Estimates from a network trained on simulations for known or invented materials

When the point defect Si(Al) in ordered Ga0.5Al0.5As (space group No. 160) is calculated with ML-r²SCAN with HSE06 band edges (remark: further charges may be stable), the trap level Et − Ev (1+/0) is 1.7 eV.
When the point defect Li(Ca) in BaCa2Si3O9 (space group No. 2) is calculated with ML-HSE06 hybrid DFT (remark: further charges may be stable), the trap level Et − Ev (1+/0) is 0.3 eV.